- P4mm BaTiO3(100) on R-3m Al4C3(0001): ML-r2SCAN+rVV10 with HSE06 band edges VBM of the film relative to the substrate -2.5 eV
- Sr2Nb2O7 (010) (Cmc21) grown on PbI2 (0001) (P63mc) [4H polytype]: ML-r2SCAN+rVV10 with HSE06 band edges VBM of the film relative to the substrate -1.0 eV
- MgZnSe2 (Pmn21), N on Se's site: an ML model of the study of a defect (r2SCAN+rVV10, against HSE06's band edges, with one trapped carrier's self-interaction removed) (remark: further charges may be stable) E_form (mid-gap Fermi level, growth conditions favoring the defect) 1.5 eV
- amorphous Zr29.8Hf7.5O38.9N23.8: ML-r2SCAN+rVV10 (remark: a learned potential made the glass) ΔE_form -2.9 eV per atom
- MgRhGe2 (magnesium rhodium germanide) (C2/m), (100) surface plane: ML-DFT-r2SCAN electron work function 4.1 eV
- Al2SiO5 (101) with a CuPd (110) overlayer: ML-r2SCAN+rVV10 with HSE06 band edges φBn 3.2 eV
- intermetallic W3Pt (P4/mmm): ML-PBEsol + SOC electron-phonon resistivity at 300 K 18 μΩ cm
- SiC (P63), (10-10) surface plane: ML-RPBE RPBE-calculated hydrogen adsorption energy ΔE_H* -0.8 eV